This document contains no calculations or measurements, only machine-learned estimates of what each named method would give. Some random noise has been added.

[ML-estimated r2SCAN] The segregation energy per atom (most stable interface position minus a position inside the semiconductor) for Ga substituting for Ge at the plane of contact between RhSi (FeSi type) and Ge(110) (remark: an idealized interface) is -0.5 eV.
As for the Rh(001)/anti-rutile-type Ti2N(111) interface with 1.4e15 F atoms per square centimetre (remark: not checked against measurements), the interfacial work of separation (both surfaces relaxed, impurity retained by the one that binds it more strongly) with ML-estimated r2SCAN comes out at 0.1 J/m2.
In this work, the segregation energy (minimum dopant energy over interface sites minus its energy within the semiconductor) for a substitutional Ge atom at the buried interface of TiNi2Ga-covered Si(111) (remark: an idealized interface) at the ML-estimated r2SCAN level is 0.10 eV.
For a complex of one Cu atom in place of a host Ge atom and the Ni interstitial at nearest-neighbour separation in germanium, the pairing energy (isolated neutral defects minus neutral pair, positive if bound) at the ML-estimated HSE06 level of theory is about 0.88 eV.
The pair dissociation energy (energy needed to split the neutral pair into isolated neutral defects) that ML-estimated HSE06 assigns to the nearest-neighbour configuration of Br occupying one Te site and the Si-on-Te substitution in ZnTe (F-43m) is about 1.1 eV.
The table lists the ML-estimated HSE06 neutral-pair binding energy (positive when the pair is more stable than its separate neutral parts) for As on a host lattice site next to substitutional Cu on the Si site in silicon as 2.05 eV.
Going by ML-estimated HSE06, the binding energy (drop in energy from two distant neutral defects to one neutral pair) for Ba at a site normally held by Ga as a nearest neighbour of Na substituting for Ga in zinc-blende GaSb should be 0.8 eV.
The entry for substitutional P on the Ti site in the first coordination shell of the Si-on-Ti substitution in anatase TiO2 records the ML-estimated HSE06 binding energy (drop in energy from two distant neutral defects to one neutral pair) as 0.5 eV.
We consider Ge (Fd-3m) containing a single Nb atom replacing Ge and Li at an interstitial site as nearest neighbours, for which the ML-estimated HSE06 neutral-pair binding energy (positive when the pair is more stable than its separate neutral parts) is 1.1 eV.
